Estimates from a network trained on simulations for materials that may not exist.

Y3Ta4Ga4Rh (I4mm) | ML-DFT (r2SCAN) | estimated Eg 0.00 eV
rhombohedral intermetallic Hf6Ag7 (R-3m) | ML-DFT (r2SCAN) | estimated Eg 0.00 eV
Pd2AgAl (P4/mmm) | ML-DFT (r2SCAN) | estimated Eg 0.00 eV
monoclinic K3 La1 Li1 Np3 O12 (C2/m) | ML-r2SCAN+U | estimated Eg 1.55 eV
trigonal ordered Ta0.75Nb0.25Zn2 (P3m1) | ML-DFT (r2SCAN) | estimated Eg 0.00 eV
orthorhombic Nb6Zn3Fe2C4 (niobium zinc iron carbide) (Pmmm) | ML-DFT (r2SCAN) | estimated Eg 0.00 eV
tetragonal Eu1 F2 Li2 O2 Sr1 (P4mm) | ML-DFT (r2SCAN) | estimated Eg 0.28 eV
tetragonal Sc2NaMn5B2 (scandium sodium manganese boride) (P4/mbm) | ML-DFT (r2SCAN) | estimated Eg 0.00 eV
orthorhombic intermetallic Y4NiAg3 (Pmmm) | ML-DFT (r2SCAN) | estimated Eg 0.00 eV
orthorhombic Cs2NaMg19Sb14 (cesium sodium magnesium antimonide) (Ima2) | ML-r2SCAN+rVV10 | estimated Eg 0.00 eV
tetragonal Ca1 Ge3 La1 Mg1 Pt4 (P-4m2) | ML-DFT (r2SCAN) | estimated Eg 0.00 eV
orthorhombic Mg2WCu3As3 (magnesium tungsten copper arsenide) (Imm2) | ML-DFT (r2SCAN) | estimated Eg 0.00 eV